Estimated by a model fitted to DFT

* P-6m2 ZrTe(11-20) on Pm-3m Ba3SnO(111): surrogate r²SCAN+rVV10 work of separation 1.74 J/m²
* PdCoO₂(011̄2) (R3̄m)/ErMg(110) (Pm3̄m) interface: surrogate r²SCAN+rVV10 work of separation 3.92 J/m²
* W(110) (Pm3̄n)/Al(110) (Fm3̄m) interface: surrogate r²SCAN+rVV10 work of separation 4.29 J/m²
* Be(0001) (P6₃/mmc)/SrZnF₄(001) (I4₁/a) interface: surrogate r²SCAN+rVV10 (remark: this method failed a lab check: work of separation) work of separation 0.72 J/m²
* ZrB₂(0001) (P6/mmm)/PtSe₂(0001) (P3̄m1) interface: surrogate r²SCAN+rVV10 work of separation 2.53 J/m²
* KPrTe₂(101̄4) (R3̄m)/InGaP₂(100) (P4̄m2) [zincblende (110)] interface: surrogate r²SCAN+rVV10 work of separation 0.43 J/m²
* HfGeTe₄(010) (Cmc2₁)/Sr₂PdO₃(001) (Immm) interface: surrogate r²SCAN+rVV10 work of separation 0.33 J/m²
* SrZn₂As₂(101̄1) (P3̄m1)/Ca₂GeO₄(100) (Pnma) interface: surrogate r²SCAN+rVV10 work of separation 0.78 J/m²